Estimates from a network trained on simulations for known or invented materials (not calculations):

| Crystal | Symmetry | Method | Lowest plasmon [eV] |
|---|---|---|---|
| MnAuCuZn | F-43m | ML-r2SCAN | 12.0 |
| CoV2Ti2 | I4/mmm | ML-r2SCAN | 13.3 |
| ZnMo | P4/nmm | ML-r2SCAN | 16.1 |
| Au2Fe3Ta | Cmmm | ML-r2SCAN | 15.2 |
| AlRu5Hf2Ge2 | P4/mbm | ML-r2SCAN | 21.6 |
| Zn3Au12Cu | P4/mmm | ML-r2SCAN | 16.1 |
| Pt3NiLa8Se4 | P-4m2 | ML-r2SCAN+rVV10 | 11.6 |
| Au2ScY | P4/mmm | ML-r2SCAN | 11.9 |
| SnTiGa | F-43m | ML-r2SCAN | 15.0 |
| PtSnFe2Mn | P4/mmm | ML-r2SCAN | 16.4 |
| V2PtSn6 | Pmm2 | ML-r2SCAN | 15.2 |
| GaPt2Ni | R-3m | ML-r2SCAN | 18.4 |
| Zn2AuCu2Sc | P-3m1 | ML-r2SCAN | 12.4 |
| Au2Pt6Zn20NbZr5 | R3m | ML-r2SCAN | 14.0 |
| Ta16Ga21Ir3Rh8 | Fddd | ML-r2SCAN | 19.1 |
| GaZr3C | Cmcm | ML-r2SCAN | 17.2 |